Output of a DFT surrogate.

ML-r2SCAN with HSE06 band edges run on Ag2BeGeSe4 in I-4, tetragonal, Ga_Ge center (remark: further charges may be stable) finished: (0/−1) charge transition level above the VBM = 0.06 eV
an ML model of a dielectric-dependent hybrid + spin-orbit coupling run on junction between LaGa0.75Sc0.25O3 and KTaO3, pseudomorphic on Sr0.5Pb0.5ZrO3(001) (remark: this method failed a lab check) finished: conduction-band offset (KTaO3 minus LaGa0.75Sc0.25O3) = -2.45 eV
ML-r²SCAN run on AsBa6Pd in P-31c, trigonal finished: bulk modulus = 12.7 GPa
ML-HSE run on YGe3As3Se in F222 finished: predicted band gap = 0.73 eV